Neural-network predictions for known or invented materials (not simulated directly):

Ag1 Al1 S1 Te1 in Cc, substitutional Mn on the Al site (Mn_Al), in the growth limit that most favours this defect
functional: ML-r2SCAN+rVV10 with HSE06 band edges
remark: further charges may be stable
formation energy (charge 0, Fermi level at VBM): 0.69 eV

As1 Bi1 Se3 in Pnma, substitutional Ni on the As site (Ni_As), in the growth limit that most favours this defect
functional: ML-r2SCAN+rVV10 with HSE06 band edges
remark: further charges may be stable
formation energy (charge 0, Fermi level at VBM): 1.12 eV

platinum disulfide (PtS2) in P-3m1, substitutional As on the S site (As_S), in the growth limit that most favours this defect
functional: ML-r2SCAN+rVV10 with HSE06 band edges
remark: further charges may be stable
formation energy (charge 0, Fermi level at VBM): 1.25 eV

Mg2Zn3SeS4 in I-4m2, Al on Zn's site, in the growth that favours it most
functional: ML-r2SCAN with HSE06 band edges
remark: further charges may be stable
formation energy (charge 0, Fermi level at VBM): 1.27 eV

Al2Te3 in P21/c, Te vacancy, in the growth that favours it most
functional: ML-r2SCAN+rVV10 with HSE06 band edges
remark: further charges may be stable
formation energy (charge 0, Fermi level at VBM): 1.71 eV

K1 S2 Tb1 in R-3m, substitutional Mn on the Tb site (Mn_Tb), in the growth limit that most favours this defect
functional: ML-r2SCAN+rVV10 with HSE06 band edges
remark: further charges may be stable
formation energy (charge 0, Fermi level at VBM): 0.85 eV

Ge2 La2 O13 Sm2 W1 in P2_12_12_1, W-on-La antisite defect (W_La), in the growth limit that most favours this defect
functional: ML-r2SCAN with HSE06 band edges
remark: further charges may be stable
formation energy (charge 0, Fermi level at VBM): 3.75 eV

Ag1 Ga1 Se4 Zn2 in I-42m, substitutional F on the Se site (F_Se), in the growth limit that most favours this defect
functional: ML-r2SCAN with HSE06 band edges
remark: further charges may be stable
formation energy (charge 0, Fermi level at VBM): 2.26 eV

Al1 Hf2 Pd2 Sb1 in I-42d, substitutional N on the Sb site (N_Sb), in the growth limit that most favours this defect
functional: ML-r2SCAN with HSE06 band edges
remark: further charges may be stable
formation energy (charge 0, Fermi level at VBM): 6.09 eV

HfV2SnPb2O10 in P42/m, interstitial O, in the growth that favours it most
functional: ML-r2SCAN with HSE06 band edges
remark: further charges may be stable
formation energy (charge 0, Fermi level at VBM): 2.05 eV

Ir1 S1 Sb1 in Pbca, substitutional N on the S site (N_S), in the growth limit that most favours this defect
functional: ML-r2SCAN with HSE06 band edges
remark: further charges may be stable
formation energy (charge 0, Fermi level at VBM): 3.58 eV

zinc silicon phosphide (ZnSiP2) in I-42d, substitutional Li on the Zn site (Li_Zn), in the growth limit that most favours this defect
functional: ML-r2SCAN with HSE06 band edges
remark: further charges may be stable
formation energy (charge 0, Fermi level at VBM): 1.36 eV

Be1 N2 Sn1 in I-42d, interstitial H (H_i), in the growth limit that most favours this defect
functional: ML-r2SCAN with HSE06 band edges
remark: further charges may be stable
formation energy (charge 0, Fermi level at VBM): 1.92 eV

S3 Te1 Zn4 in R3m, vacancy on the Te sublattice (V_Te), in the growth limit that most favours this defect
functional: ML-r2SCAN+rVV10 with HSE06 band edges
remark: further charges may be stable
formation energy (charge 0, Fermi level at VBM): 1.03 eV

cadmium arsenate (Cd3(AsO4)2) in P2_1/c, substitutional vanadium on the Cd site, in the growth limit that most favours this defect
functional: ML-r2SCAN with HSE06 band edges
remark: further charges may be stable
formation energy (charge 0, Fermi level at VBM): 1.91 eV

Bi2 Na1 O6 Ta1 in Pa-3, substitutional Ce on the Na site (Ce_Na), in the growth limit that most favours this defect
functional: ML-r2SCAN with HSE06 band edges
remark: further charges may be stable
formation energy (charge 0, Fermi level at VBM): 2.61 eV

Na2GaAlTe4 in I-4, Na vacancy, in the growth that favours it most
functional: ML-r2SCAN+rVV10 with HSE06 band edges
remark: further charges may be stable
formation energy (charge 0, Fermi level at VBM): 0.96 eV

beta-lutetium pyrosilicate, substitutional N on the O site (N_O), in the growth limit that most favours this defect
functional: ML-r2SCAN with HSE06 band edges
remark: further charges may be stable
formation energy (charge 0, Fermi level at VBM): 2.19 eV

hafnium oxide (HfO2) in P2_1/c, substitutional Tb on the Hf site (Tb_Hf), in the growth limit that most favours this defect
functional: ML-r2SCAN with HSE06 band edges
remark: further charges may be stable
formation energy (charge 0, Fermi level at VBM): 2.10 eV

Ca5Ga2P6 in P21/m, C on P's site, in the growth that favours it most
functional: ML-r2SCAN with HSE06 band edges
remark: further charges may be stable
formation energy (charge 0, Fermi level at VBM): 2.82 eV

iridium triphosphide (IrP3) in Im-3, interstitial H (H_i), in the growth limit that most favours this defect
functional: ML-r2SCAN with HSE06 band edges
remark: further charges may be stable
formation energy (charge 0, Fermi level at VBM): 1.93 eV

BeGa4S7 in C2, Pr on S's site, in the growth that favours it most
functional: ML-r2SCAN with HSE06 band edges
remark: further charges may be stable
formation energy (charge 0, Fermi level at VBM): 3.91 eV

Ag₂SnGeSe₄ in Pmn2₁, orthorhombic, Ho atom occupying a Sn lattice site, in the growth that favours it most
functional: ML-r2SCAN with HSE06 band edges
remark: further charges may be stable
formation energy (charge 0, Fermi level at VBM): 1.70 eV

barium telluride (BaTe) in Fm-3m, substitutional Sr on the Ba site (Sr_Ba), in the growth limit that most favours this defect
functional: ML-r2SCAN+rVV10 with HSE06 band edges
remark: further charges may be stable
formation energy (charge 0, Fermi level at VBM): 0.01 eV